| crystal | symmetry | method | bulk modulus [GPa] |
|---|---|---|---|
| InSnTe3 (indium tin telluride) | R-3, no. 148 | ML-r2SCAN+rVV10 | 25.6 |
| RbZr2O2N | P-3m1 | ML-PBEsol | 145 |